Machine-learning estimates, not calculations

According to ML-estimated r2SCAN+rVV10, I41/a HfGeO4(112) on Ibam Ba2ZnAs2(010) has a work per unit area to separate the interface into two free surfaces of 1.14 J/m^2.

According to ML-estimated r2SCAN+rVV10, a LaBi (100) (Fm-3m)/SrMg (100) (Pm-3m) junction has a work per unit area to separate the interface into two free surfaces of 0.99 J/m^2.

At the ML-estimated r2SCAN+rVV10 level, I4/mmm Gd2BiO2(101) on Pbcn Rh2O3(100) (remark: this method failed a lab check: work of separation) shows a work per unit area to separate the interface into two free surfaces of 2.37 J/m^2.

At the ML-estimated r2SCAN+rVV10 level, a Zr2Ni (110) (I4/mcm)/NbAs2 (10-1) (C2/m) junction shows a work per unit area to separate the interface into two free surfaces of 3.35 J/m^2.

At the ML-estimated r2SCAN+rVV10 level, a ZrB12 (100) (Fm-3m)/Nb3Al2C (100) (P4_132) junction shows a work per unit area to separate the interface into two free surfaces of 4.64 J/m^2.

According to ML-estimated r2SCAN+rVV10, I4/mmm Gd2BiO2(101) on Pnma Sb2Se3(100) (remark: this method failed a lab check: work of separation) has a work per unit area to separate the interface into two free surfaces of 0.59 J/m^2.

According to ML-estimated r2SCAN+rVV10, a Mo2B (211) (I4/mcm)/RbAlF4 (100) (P4/mbm) junction (remark: this method failed a lab check: work of separation) has a work per unit area to separate the interface into two free surfaces of 0.64 J/m^2.

At the ML-estimated r2SCAN+rVV10 level, a Sr (0001) (P6_3/mmc)/SrGeTeO6 (11-22) (P312) junction (remark: this method failed a lab check: work of separation) shows a work per unit area to separate the interface into two free surfaces of 2.52 J/m^2.

At the ML-estimated r2SCAN+rVV10 level, a NbP (001) (I4_1md)/BaS3 (100) (P-42_1m) junction (remark: this method failed a lab check: work of separation) shows a work per unit area to separate the interface into two free surfaces of 3.14 J/m^2.

At the ML-estimated r2SCAN+rVV10 level, a TaGe2 (10-11) (P6_222)/Mg (0001) (P6_3/mmc) junction shows a work per unit area to separate the interface into two free surfaces of 1.78 J/m^2.

According to ML-estimated r2SCAN+rVV10, a LiB3O5 (100) (Pna2_1)/Xe (110) (Fm-3m) junction has a work per unit area to separate the interface into two free surfaces of 0.19 J/m^2.

At the ML-estimated r2SCAN+rVV10 level, a WSi2 (001) (I4/mmm)/Rb2Te (111) (Fm-3m) junction (remark: this method failed a lab check: work of separation) shows a work per unit area to separate the interface into two free surfaces of 0.44 J/m^2.

At the ML-estimated r2SCAN+rVV10 level, a SrPd2 (110) (Fd-3m)/Ti2O (01-11) (P-3m1) junction shows a work per unit area to separate the interface into two free surfaces of 2.46 J/m^2.

According to ML-estimated r2SCAN+rVV10, a CoGa3 (100) (P4_2/mnm)/KMgF3 (100) (Pm-3m) junction (remark: this method failed a lab check: work of separation) has a work per unit area to separate the interface into two free surfaces of 0.59 J/m^2.

According to ML-estimated r2SCAN+rVV10, a MoB2 (10-14) (R-3m)/MgBe2N2 (0001) (P-3m1) junction (remark: this method failed a lab check: work of separation) has a work per unit area to separate the interface into two free surfaces of 1.28 J/m^2.

According to ML-estimated r2SCAN+rVV10, an Y2BiO2 (103) (I4/mmm)/ZrS3 (001) (P2_1/m) junction (remark: this method failed a lab check: work of separation) has a work per unit area to separate the interface into two free surfaces of 0.59 J/m^2.